Properties predicted by machine learning (not first-principles results).

magnesium scandium gallium oxide (MgScGaO4) (P4_122), migration of the oxygen vacancy, ion charge: -2, path: the easiest by ML-HSE06 on a learned potential's paths -> barrier height for migration 1.02 eV
Ca2Y2Co3Ru3Au2 (R3m) by ML-HSE06 hybrid DFT -> estimated band-gap energy 0.00 eV
C16Cl40As2N2S6 (I4/mmm) by ML-r²SCAN+rVV10 -> heat of formation -0.30 eV/atom
amorphous SiO2/HfO2 stack with an oxide layer whose cations are 50% molybdenum and 50% thallium by ML-r2SCAN meta-GGA (remark: a learned potential made the glass; this method failed a lab check; the HfO2 is largely crystalline) -> Vt shift -0.777 V
Ga7BN8 (Cm), Mg(Ga) center, under the most favorable growth conditions for the defect by ML-r²SCAN with HSE06 band edges (remark: further charges may be stable) -> defect formation energy with EF halfway between the VBM and CBM 0.52 eV
PbHgTe2 (R-3m) by ML-r²SCAN+rVV10 -> heat of formation -0.23 eV/atom
Ta3Mn electrode on amorphous SiO2 by ML-r2SCAN meta-GGA (remark: a learned potential made the glass; this method failed a lab check) -> effective work function (EWF) 4.05 eV
cubic KYb3F10, at T = 300 K by ML-r2SCAN meta-GGA -> isotopically pure lattice thermal conductivity 2.68 W/m-K